The following values are all machine-learning estimates of the named functional's results, rather than calculations or measurements. Some random noise has been added.

Based on ML-predicted r2SCAN, the dopant segregation energy (best interface site relative to the semiconductor interior, negative if the interface is preferred) for an extra F atom between lattice sites at the Ge(001) face beneath a layer of Zn (remark: an idealized interface) is estimated at -1.32 eV.
For Te occupying one Si site at the NbIr/Si(001) interface (remark: an idealized interface), the bulk-to-interface segregation energy expected from ML-predicted r2SCAN is about -2.6 eV.
Next is an interstitial Cr atom at the interface of Si(111) with an overlayer of TiC (remark: an idealized interface), where ML-predicted r2SCAN puts the energy of segregation (dopant at the optimal interface site minus dopant in the semiconductor) at -2.0 eV.
For the segregation energy (best interface site versus semiconductor bulk, negative values favour pile-up) for substitutional Ga at the plane of contact between In and Si(110) (remark: an idealized interface), the ML-predicted r2SCAN value is about -0.6 eV.
